ML estimates for real and hypothetical materials (not calculations).

| compound | functional | remark | interfacial cleavage energy [J/m2] |
|---|---|---|---|
| Pb (111)/lithium niobate-structured LiTaO$_3$ (10−10) interface | ML-r2SCAN+rVV10 | this method failed a lab check | 0.3 |
| Ir(111) on ZrSi(210) (FeB structure) | ML-r2SCAN+rVV10 | this method failed a lab check | 4.5 |